Ba2Ca17AsP2N9 [P4/mmm] / ML-DFT-r2SCAN / mh (∥ ab): 1.57 mₑ
PbAu2O4 [I4_1/a] / ML-DFT-r2SCAN / mh (∥ ab): 2.32 mₑ
KRb3Ca2C4O12 [R-3m] / ML-DFT-r2SCAN / mh (∥ ab): 2.36 mₑ
CsNdW2O8 [P4/nnc] / ML-DFT-r2SCAN / mh (∥ ab): 2.82 mₑ
Tl2AuI5 [I4mm] / ML-r2SCAN+rVV10 / mh (∥ ab): 0.48 mₑ
HfIn2O6 [P-31m] / ML-DFT-r2SCAN / mh (∥ ab): 4.3 mₑ
ScNbO4 [I41/a] / ML-DFT-r2SCAN / mh (∥ ab): 1.98 mₑ
ZnGa4As4S [R3m] / ML-DFT-r2SCAN / mh (∥ ab): 0.308 mₑ
NbHTe2 [R3m] / ML-r2SCAN+rVV10 / mh (∥ ab): 0.60 mₑ
K4HgAs2 [R-3m] / ML-r2SCAN+rVV10 / mh (∥ ab): 3.3 mₑ
KBiF4 [P4/mmm] / ML-DFT-r2SCAN / mh (∥ ab): 2.38 mₑ
dicesium pentafluoroaluminate [P4/mmm] / ML-DFT-r2SCAN / mh (∥ ab): 6.1 mₑ